Approximate values: calculated results with some random noise added.

Approximate HSE06 hybrid DFT puts the binding energy of the complex for neutral defects (energy released on pairing) for Fe on Ga's site next to Zn on Ga's site in wurtzite GaN (P63mc) at about 0.08 eV.
The approximate HSE06 hybrid DFT data give the binding energy of the complex for B_Mg′′ + Sc_Mg^{×} → (B_Mg-Sc_Mg)′′ (energy released on pairing) for a substitutional Sc impurity at the Mg site complexed with a substitutional B impurity at the Mg site (Sc_Mg–B_Mg) in magnesia (MgO) (Fm-3m, no. 225) (remark: B_Mg–Sc_Mg(-2) has rearranged away from the named sites; some electrons of B_Mg(-2) may be the host's own) as 1.84 eV.
The predicted upper bound for the barrier height of long-range 3-D migration for Cu_i migration in rhombohedral lithium metatantalate (+1 charge state), using approximate r2SCAN meta-GGA, is 1.6 eV.
If you need the valence band offset (SnSe relative to LaCuO2) for Pnma SnSe(100) on R-3m LaCuO2(11-20), approximate r²SCAN+rVV10 with HSE06 band edges gives 0.67 eV.
Approximate HSE06 + SOC puts the valence band offset (In0.1875Al0.8125As0.625P0.375 relative to In0.625Ga0.375P) for the junction between In0.1875Al0.8125As0.625P0.375 and InxGa1−xP (x = 0.625) (substrate: GaAs(001)) at -0.2 eV.
For Va_Ni-mediated W_Ni diffusion in fcc nickel, the E_mig for 3D diffusion at the approximate r2SCAN meta-GGA level of theory is 1.99 eV.
Note on Be migration by the vacancy mechanism in Ga2O3 (C2/m, β-phase, on Ga's site, paired with a vacancy of Ga, charge -4) (remark: The guest and the vacancy have formal charges of one sign, so they may repel, and be kept together only by the definition): highest TS energy among impurity hops with approximate HSE06 hybrid DFT is 1.54 eV.
Result for Sn vacancy in rutile SnO2 (P42/mnm) (remark: v_Sn(0) can rearrange into a lower defect; the host may rearrange around v_Sn(0); the host may rearrange around v_Sn(-1); v_Sn can rearrange into a lower defect), approximate HSE06 hybrid DFT level, trap level Et − Ev (0/1-): 2.00 eV.
Within approximate HSE06 hybrid DFT, the partitioning energy (bulk Ge minus bulk Si) for In replacing Ge or Si at the interface between Ge and the Si(111) substrate (1.95×10¹⁴ per cm²) comes to about -0.52 eV.
For N on O's site next to interstitial F in monoclinic ZrO2 (P21/c) (remark: N_O–F_i(0) can rearrange into a lower defect; N_O–F_i can rearrange into a lower defect), approximate HSE06 hybrid DFT gives the metastable trap depth Ec − Et (0/1-) as 1.92 eV.
Approximate r²SCAN+rVV10 with HSE06 band edges | the 2D heterostructure MoTe2/GaS (remark: this method failed a lab check: barrier for holes) | valence band offset (GaS relative to MoTe2) | -1.96 eV
In approximate r2SCAN meta-GGA, the change in band lineup (In0.5Ga0.5As minus InP) associated with Sc_Ga or Sc_In at the In0.5Ga0.5As/InP(001) interface (0.72×10¹⁴ per cm²) is 0.0 eV.
The minimum segregation energy for the Ti impurity in W at T = 800 K, according to approximate r2SCAN meta-GGA, is -0.11 eV.
The ΦBn obtained with approximate r²SCAN+rVV10 with HSE06 band edges for monolayer PdSe2 on Re(0001) (remark: the sheet didn't stay whole; this method failed a lab check: a barrier's change between two contacts, against spectra) is 0.8 eV.
